{"formula": "Tl2Se2O5", "sg": "P1", "xc": "ML-DFT (r2SCAN)", "mean lattice thermal conductivity with one isotope of each element at 300 K by the Boltzmann equation in r2SCAN [W/(m K)]": 0.5}
{"formula": "SiC2N4 (110)/RbHoS2 (0001)", "xc": "ML-r2SCAN+rVV10", "remark": "this method failed a lab check", "work of separation [J/m²]": 0.3}
{"formula": "Cu4SrK", "sg": "P6/mmm", "xc": "ML-DFT (r2SCAN)", "shear modulus [GPa]": 17}
{"formula": "melt-quenched amorphous Si-Sc-Al-La-O-N (cation ratio Si:Sc:Al:La = 44:30:15:11, N/(N+O) = 0.21)", "xc": "ML-DFT (r2SCAN)", "remark": "a learned potential made the glass", "estimated gap with tail states [eV]": 3.3}
{"formula": "Li2In5Ag3O10", "sg": "R-3m", "case": "(01-12) surface", "xc": "ML-r2SCAN+U", "ionization potential [eV]": 5.6}
{"formula": "Mo3V2O14", "sg": "C2", "xc": "ML-DFT (r2SCAN)", "mean electron effective mass [electron masses]": 4}
{"formula": "In2AgAsSe2", "sg": "I-4m2", "xc": "ML-HSE06 with spin-orbit coupling where it matters, over all directions", "mean electron effective mass [electron masses]": 0.06}
{"formula": "Pd2Ba3", "sg": "Pnnm", "xc": "ML-DFT (LDA)", "formation energy [eV per atom]": -0.4}